# Surrogate-model predictions for real and hypothetical materials

Calculations on a substitutional carbon impurity at the nitrogen site (C_{N}) in tetragonal ordered CaGe0.5Si0.5N2 in I-4 with ML-r2SCAN with HSE06 band edges (remark: further charges may be stable) yield a (-/0) level relative to the valence band maximum of 1.82 eV.
Calculations on PdCu3 on AlAs(110) with ML-r2SCAN yield an interfacial energy γ of 0.72 J/m².
With ML-r2SCAN, we obtain for tetragonal F6Mo25Si9 in I4/mcm a compression modulus of 214 GPa.
Calculations on a (103) slab of triclinic AuCa6GeInSiTe6 in P-1 with ML-r2SCAN+rVV10 yield a surface energy γ of 0.52 J/m².
Calculations on Ti3Ga3Sb8Pt6 in I-43d with ML-r2SCAN yield a lattice contribution to the thermal conductivity at 300 K (directional average, single isotope per element, r2SCAN + BTE) of 2.48 W/(m K).
Calculations on a (111) slab of cubic B6Ru23 in Fm-3m with an ML model of the study of adsorption in HSE06 (starting from r2SCAN's structures) yield an E_ads(S) from HSE06 of -2.53 eV.
With ML-r2SCAN+rVV10, we obtain for ML PdSe2 supported on 1T-TaSe2 an unrelaxed work of separation W_sep of 0.28 J/m².
Calculations on Dy4CuO7 in C2/m with ML-r2SCAN yield an effective hole mass of 1.00 m_e.
With ML-r2SCAN, we obtain for a (20-1) slab of monoclinic HfMg2O4 in C2/m (from the bulk band edges) an ionization energy of 6.19 eV.
With ML-r2SCAN+rVV10, we obtain for Cmce CoGe2(110) on Cmc21 ZrGeTe4(010) (remark: this method failed a lab check) a work per unit area to separate the interface into two free surfaces of 0.92 J/m².
Calculations on ZrGa on Ge(110) with ML-r2SCAN yield an interfacial energy γ of 0.10 J/m².
Calculations on a-Ge26Si15As16Sb6S37 with an ML model of a learned potential yield a specific mass of 3.33 g/cm3.
Calculations on orthorhombic I5In3Sn in P212121 with ML-r2SCAN+rVV10 yield an electron effective mass m* of 0.72 m_e.
Calculations on triclinic La2NaO6V in P-1 with ML-r2SCAN yield a clamped-ion dielectric permittivity ε(∞) of 3.78.
With ML-r2SCAN+rVV10 with HSE06 band edges, we obtain for Cu2ZnGeS4(001) on a TiO2(100) [P42/mnm] substrate an E_v(Cu2ZnGeS4) - E_v(TiO2) of 2.58 eV.
With ML-r2SCAN, we obtain for a dilute Ti impurity in Rh a dissolution energy from the elemental solute of -2.68 eV.